These calculated values have been blurred a little, so none is exact

β-Ga2O3 [C2/m], C on O's site next to Ti on Ga's site | approximate HSE06 (remark: C_O–Ti_Ga(+6) has rearranged away from the named sites; C_O–Ti_Ga(+6) may not be converged; the host may rearrange around C_O–Ti_Ga(+5); C_O–Ti_Ga(+5) may not be converged; the host may rearrange around C_O–Ti_Ga(+6)) | (+6/+5) level measured from the valence band maximum: 1.22 eV
4H-SiC, empty C lattice site as a nearest neighbour of P substituting for C | approximate HSE06 | binding energy of the -1 complex: 2.17 eV
monoclinic HfO2, tantalum atom occupying a hafnium site beside calcium at a hafnium site | approximate HSE06 | association energy for Ca_Hf(-2) + Ta_Hf(0) → Ca_Hf–Ta_Hf(-2): 0.13 eV
zinc-blende ZnSe, +1 state of Br atom at an interstitial site | approximate r2SCAN | activation energy for migration (in all three dimensions): 0.55 eV
zinc-blende GaSb, complex of Te on the Sb sublattice and an empty Ga lattice site at nearest-neighbour separation | approximate HSE06 | transition level above valence band (-1/-2): 0.19 eV
wurtzite GaN [P63mc], Be on Ga's site next to a vacancy of N | approximate HSE06 | binding energy (positive if they attract) (Fermi level at mid-gap): 1.34 eV
bixbyite Y2O3, Ca substituting for Y beside Al in place of one Y atom | approximate HSE06 | charge-neutral pair binding energy: 0.85 eV
h-BN, oxygen at a nitrogen site beside carbon in place of one boron atom | approximate HSE06 | charge transition level (+2/+1) below the conduction band minimum: 3.87 eV
β-Si3N4, nearest-neighbour configuration of O at an interstitial site and the C_N substitutional defect | approximate HSE06 | binding energy of the pair in charge state +2: 2.45 eV
ZnS, As interstitial carrying total charge +1, zinc-blende | approximate r2SCAN | diffusion barrier (in all three dimensions): 0.57 eV
ZnO [P63mc], sodium migration by the vacancy mechanism, wurtzite, on Zn's site, paired with a vacancy of Zn, charge -3 | approximate r2SCAN (remark: The guest and the vacancy have formal charges of one sign, so they may repel, and be kept together only by the definition) | kinetic barrier to long-range diffusion (within the (0 0 1) plane): 1.36 eV
In2O3 [Ia-3], N migration by the interstitial mechanism, bixbyite, charge +3 | approximate r2SCAN | migration barrier (in all three dimensions): 1.52 eV